ML estimates for materials that may not exist (not first-principles results):

| crystal | space group | system | functional | remark | result |
|---|---|---|---|---|---|
| Ba₂CaTa₆O₁₈ | P4̄m2 | - | ML-DD-r2SCANH with spin-orbit coupling | - | estimated electronic band gap 4.65 eV |
| ML ZrS₃ contacted by Mg(0001) | - | - | ML-r2SCAN+rVV10 | - | energy per unit area to separate the interface into unrelaxed slabs 2.63 J m-2 |
| GaCr₄Te₈ | F4̄3m | - | ML-r2SCAN, quasi-harmonic to first order | - | r²SCAN orientation-averaged coefficient of linear thermal expansion at 300 K 12.2 ×10⁻⁶ K⁻¹ |
| AlGa₃Fe₄Si₆ | P3̄1m | - | ML-r2SCAN | - | estimated electronic band gap 0.00 eV |
| 4H-SiC(0001̄) contacted by MgGa₂ | - | - | ML-r2SCAN with HSE06 band edges | this method failed a lab check | Schottky barrier to the conduction band 1.78 eV |
| interface of KTa₀.₂₅Nb₀.₇₅O₃ with K₀.₅Na₀.₅Ta₀.₅Nb₀.₅O₃ on a (001) SrZr₀.₇₅Sn₀.₂₅O₃ substrate | - | - | an ML model of a dielectric-dependent hybrid with spin–orbit coupling | this method failed a lab check | ΔEv (first layer relative to the second layer) 0.06 eV |
| YZrPd₂ | Pmma | - | ML-r2SCAN | - | estimated electronic band gap 0.00 eV |
| Re3Hf on amorphous Al2O3 with 7 O/nm² between them | - | - | ML-r2SCAN | a learned potential made the glass | work per unit area to separate the interface without relaxation 2.70 J m-2 |
| HfZr₂Rh₃ | Immm | - | ML-r2SCAN | - | plasma energy 3.65 eV |
| SrHgF4 | P4/mmm | (101) surface | ML-r2SCAN+rVV10 | - | IP 7.73 eV |
| Cd₂GeSiP₄ | I4̄ | Ge monovacancy | ML-r2SCAN with HSE06 band edges | further charges may be stable | (0/−1) acceptor level above the valence band 1.67 eV |
| Ac₄GaTa₃O₁₂ | Amm2 | - | ML-r2SCAN | - | incompressibility 159 GPa |
| amorphous aluminum silicon oxynitride (Al₀.₇₆Si₀.₂₄O₀.₅₁₃N₀.₇₃₈) | - | - | ML-r2SCAN with HSE06's shift | a learned potential made the glass; this method failed a lab check | estimated Tauc bandgap Eg 4.49 eV |
| CrTaO₄ | P2/c | - | ML-r2SCAN+U and HSE06 | - | ε∞ 4.98 |
| Tl₂TcBr₆ | Fm3̄m | (110)-oriented surface | ML-r2SCAN+rVV10 | - | IP 6.49 eV |
| ZnHfN₂ | P3m1 | - | ML-r2SCAN | - | formation enthalpy -1.18 eV/atom |
| Ba₃InP₃ | Pnma | - | ML-r2SCAN+rVV10 | - | average linear thermal expansion coefficient at 300 K 13.7 ×10⁻⁶ K⁻¹ |
| Pb₃V₂S₈ | I4/mmm | - | ML-HSE06 | - | estimated electronic band gap 1.59 eV |
| TeSb₃ | P2/m | - | ML-r2SCAN | - | incompressibility 44.9 GPa |
| Ta₂PoMo₅O₁₆ | Cm | - | ML-r2SCAN | - | shear modulus G 82 GPa |
| Mg3CoSiGe12Te10 | R-3m | - | ML-r2SCAN+rVV10 | - | shear modulus G 27.4 GPa |
| BaSb₂B₂O₇ | R32 | O self-interstitial, Δμ at the growth limit of lowest defect ΔHf | ML-r2SCAN with HSE06 band edges | further charges may be stable | defect formation energy at mid-gap 1.88 eV |
| CsLaLu3Tl3Se8 | P-1 | - | ML-r2SCAN+rVV10 | - | incompressibility 36.2 GPa |
| KNdS₂ | R3̄m | Fe at the Nd position, Δμ at the growth limit of lowest defect ΔHf | ML-r2SCAN+rVV10 with HSE06 band edges | further charges may be stable | defect formation energy at mid-gap 1.51 eV |
| Sc₅O₆(BO₃) | Cmc2₁ | (110)-oriented surface, from the bulk band edges | ML-r2SCAN | - | IP 6.65 eV |
| ZrNbCr₂Fe₁₂ | P4/mmm | - | ML-r2SCAN | - | formation enthalpy 0.05 eV/atom |
| interface of AlAs₀.₀₆₂₅P₀.₉₃₇₅ with GaP on a (110) In₀.₃₁₂₅Ga₀.₆₈₇₅P substrate | - | - | ML-HSE06 with spin–orbit coupling | this method failed a lab check | ΔEv (first layer relative to the second layer) -0.57 eV |
| Na4InSbO6 | C2 | - | ML-r2SCAN | - | average electron effective mass 0.37 m0 |
| Ta₃Mn₅ | Cmmm | - | ML-r2SCAN+rVV10 | - | shear modulus G 96 GPa |
| interface of In₀.₅₆₂₅Ga₀.₄₃₇₅As with Al₀.₇₅Ga₀.₂₅As₀.₃₁₂₅Sb₀.₆₈₇₅ on a (001) InP substrate | - | - | ML-HSE06 with spin–orbit coupling | this method failed a lab check | ΔEc (second layer relative to the first layer) 0.98 eV |
| amorphous Te₀.₇₃S₀.₁₇In₀.₁ | - | - | ML-r2SCAN with HSE06's shift | a learned potential made the glass; this method failed a lab check | estimated Tauc bandgap Eg 0.59 eV |
| Cu3Au(111) on Ga-ended Ti2GaC(0001) (211 MAX structure) | - | - | ML-r2SCAN+rVV10 | this method failed a lab check | interfacial cleavage energy 2.87 J m-2 |